Estimates, from a fitted model

Columns: ML-estimated fundamental band gap [electron volts]; ML-estimated melting temperature [K]; ML-estimated bulk modulus K [GPa]
Cs2NaYbCl6 3.96 1049 22.1
BaAgPS4 3.26 1170 33.8
PbSe0.2S0.8 0.36 1313 53
MgZn0.6Be0.4O2 5.23 1962 141
LaP0.98As0.02O4 7.90 1798 125
Mn2SiTe4 1.16 1059 28.3
Ca2.9La1.1Bi3 (I-43d) 0.05 1649 42.9
La0.9Gd0.1RhO3 1.39 1976 174